Estimated by a model fitted to DFT

Compound  Symmetry  System  Theory  Remark  Result
4H-SiC  P63mc  Cl_Si-Si_C complex  estimated HSE06  shallow levels aren't counted  energy of the 0/-1 transition below the conduction band bottom 0.62 eV
wurtzite AlN  -  S_N-Mn_i pair  surrogate HSE06  -  binding energy (positive if they attract) (between neutral defects) 0.63 eV